All values below are estimates from a machine-learned model of what the named method would give, not calculations or measurements. Some random noise has been added.

Checked the ML-HSE06 neutral binding energy (referenced to the two isolated neutral defects, positive if pairing is favoured) for vanadium occupying one W site with an adsorbed Mn atom as its nearest neighbour in monolayer WSe2 and got 3.1 eV.
For the first-neighbour pair formed by Cl at an interstitial site and interstitial Ag in rhombohedral LaAlO3, we find the ML-HSE06 pair binding energy (energy of the isolated neutral defects minus that of the neutral pair) to be 4.55 eV.
If you need the pair binding energy (energy of the isolated neutral defects minus that of the neutral pair) for one Nb atom in place of a host Si atom next to interstitial Cu in Si2N2O (Cmc21), ML-HSE06 gives 1.3 eV.
Evaluating the defect-defect binding energy for the Nb_i defect and B occupying one Zr site on neighbouring sites in monoclinic ZrO2 (remark: all defects neutral) with ML-HSE06 gives 6.55 eV.
The short answer is that the ML-HSE06 pairwise binding energy for a complex of substitutional As on the O site and the Sc interstitial at nearest-neighbour separation in ZnO (P63mc) (remark: all defects neutral) is 2.3 eV.
For the Ag interstitial paired with Fe at an interstitial site at nearest-neighbour distance in GeO2 (P42/mnm), the neutral-pair binding energy at the ML-HSE06 level of theory is 0.05 eV.
As for Si at a site normally held by O in the first coordination shell of vanadium at an interstitial site in bixbyite Sc2O3, the pair dissociation energy (energy needed to split the neutral pair into isolated neutral defects) with ML-HSE06 comes out at 3.52 eV.
